Surrogate-model predictions

## HfO2 (Pca21), As on Hf's site next to Y on Hf's site
ML-HSE06 results
E_bind for As_Hf³⁻ + Y_Hf⁻ -> (As_Hf-Y_Hf)⁴⁻ (> 0 is attractive): -0.19 eV

## α-quartz O2Si (P3_221, no. 154), P substitutional on Si neighboring a Li interstitial defect
ML-HSE06 results
remark: shallow levels aren't counted
ε(2-/0) − E_v: 7.59 eV

## InP (F-43m), Al migration by the interstitial mechanism, zinc-blende, charge +3
ML-estimated r2SCAN results
migration barrier: 1.42 eV

## Si, Cr interstitial defect neighboring a vanadium interstitial defect
ML-HSE06 results
E_bind for Cr_i⁺ + vanadium_i⁰ -> (Cr_i-vanadium_i)⁺ (> 0 is attractive): 1.03 eV

## zincblende CSi, Be substitutional on Si neighboring a Mg substitutional on Si
surrogate HSE06 results
E_bind for Fermi level at the conduction band minimum (> 0 is attractive): -1.57 eV

## ZnTe (F-43m), P on Te's site next to interstitial K
ML-HSE06 results
E_bind for Fermi level at the conduction band minimum (> 0 is attractive): 0.49 eV

## α-Al2O3 (R-3c), Na on Al's site next to S on O's site
ML-estimated HSE06 results
E_bind for Fermi level at the conduction band minimum (> 0 is attractive): 0.35 eV

## yttrium oxide Y2O3 (Ia-3, no. 206), Co diffusing interstitially, bixbyite, charge state +2
surrogate r2SCAN results
migration barrier: 1.14 eV

## sinoite (N2OSi2), As substitutional on Si neighboring a Ta substitutional on Si
estimated HSE06 results
E_bind for As_Si⁺ + Ta_Si⁺ -> (As_Si-Ta_Si)²⁺ (> 0 is attractive): -0.44 eV

## zinc oxide ZnO, Te substitutional on O neighboring a missing O atom
ML-estimated HSE06 results
remark: shallow levels aren't counted
ε(0/2+) − E_v: 1.63 eV

## gallium arsenide GaAs, Na substitutional on Ga neighboring a Mn interstitial defect
ML-HSE06 results
E_bind for neutral defects (> 0 is attractive): 2.48 eV

## ZnSe (F-43m), Fe migration by the interstitial mechanism, zinc-blende, charge +2
ML-predicted HSE06 results
migration barrier: 0.65 eV

## m-O2Zr, Cl substitutional on O neighboring a Hf substitutional on Zr
surrogate HSE06 results
remark: shallow levels aren't counted
ε(+/3+) − E_v: 0.53 eV

## β-Ga2O3 (C2/m, no. 12), C substitutional on O neighboring a Re substitutional on Ga
estimated HSE06 results
E_bind for C_O⁴⁺ + Re_Ga²⁺ -> (C_O-Re_Ga)⁶⁺ (> 0 is attractive): -2.33 eV

## ordered Hf0.5Zr0.5O2 (Pc, no. 7), Sc substitutional on Hf neighboring a Li interstitial defect, ordered arrangement of the alloy atoms
ML-estimated HSE06 results
remark: shallow levels aren't counted
ε(2-/0) − E_v: 5.44 eV

## cuprite Cu2O, Mg substitutional on Cu neighboring a Mn interstitial defect
estimated HSE06 results
E_bind for Mg_Cu⁰ + Mn_i⁰ -> (Mg_Cu-Mn_i)⁰ (> 0 is attractive): 1 eV

## zinc-blende BAs (F-43m), Cu–vacancy pair moving on the B sublattice, charge state -2
ML-estimated r2SCAN results
migration barrier: 3.22 eV

## zincblende Si0.5Ge0.5, Cu interstitial defect neighboring a N interstitial defect, ordered arrangement of the alloy atoms
ML-HSE06 results
E_bind for Fermi level at the valence band maximum (> 0 is attractive): 0.41 eV

## gallium nitride GaN, Ge substitutional on Ga neighboring a Re substitutional on Ga
surrogate HSE06 results
E_bind for Ge_Ga⁺ + Re_Ga⁻ -> (Ge_Ga-Re_Ga)⁰ (> 0 is attractive): 0.46 eV

## calcium fluoride CaF2 (Fm-3m, no. 225), Zr diffusing interstitially, fluorite-type, charge state +4
surrogate HSE06 results
migration barrier: 2.58 eV

## diamond-cubic Ge (Fd-3m), As on Ge's site next to Te on Ge's site
ML-HSE06 results
E_bind for neutral defects (> 0 is attractive): 0.29 eV

## HfO4Si (I4_1/amd, no. 141), migration of the I_O–v_O pair, zircon-type, charge state +3
surrogate HSE06 results
migration barrier: 3.43 eV

## hexagonal BN, C substitutional on B neighboring a Hf substitutional on B
ML-predicted HSE06 results
E_bind for Fermi level in the middle of the gap (> 0 is attractive): -0.11 eV

## aluminum arsenide AlAs, Zr substitutional on Al neighboring a F interstitial defect
surrogate HSE06 results
E_bind for Zr_Al⁺ + F_i⁻ -> (Zr_Al-F_i)⁰ (> 0 is attractive): 0.87 eV

## strontium titanium oxide SrTiO3 (I4/mcm, no. 140), Ni diffusing interstitially, tetragonal, charge state +1
ML-r2SCAN results
migration barrier: 1.66 eV

## CuAu-I ordered In0.5Ga0.5As, Se substitutional on As neighboring a Se substitutional on As, ordered arrangement of the alloy atoms
surrogate HSE06 results
E_bind for Se_As⁺ + Se_As⁺ -> (Se_As-Se_As)²⁺ (> 0 is attractive): -0.29 eV

## cassiterite (O2Sn), C substitutional on O neighboring a Mo substitutional on Sn
estimated HSE06 results
E_bind for C_O⁰ + Mo_Sn⁺ -> (C_O-Mo_Sn)⁺ (> 0 is attractive): 1.88 eV

## C (Fd-3m), La migration by the interstitial mechanism, diamond-cubic, charge +1
ML-estimated r2SCAN results
migration barrier: 3.2 eV

## 2H-Se2W, Ba substitutional on W neighboring a C substitutional on Se
estimated HSE06 results
E_bind for Ba_W⁺ + C_Se⁰ -> (Ba_W-C_Se)⁺ (> 0 is attractive): 1.51 eV

## zircon (O4SiZr), Ga substitutional on Si neighboring a N interstitial defect
ML-predicted HSE06 results
remark: shallow levels aren't counted
E_c − ε(3-/2-): 1.1 eV

## α-quartz GeO2 (P3121), C on O's site next to a vacancy of Ge
ML-predicted HSE06 results
E_bind for C_O²⁺ + v_Ge⁰ -> (C_O-v_Ge)²⁺ (> 0 is attractive): 7.46 eV

## wurtzite AlN (P63mc), Fe on Al's site next to a vacancy of N
ML-estimated HSE06 results
E_bind for neutral defects (> 0 is attractive): 2.61 eV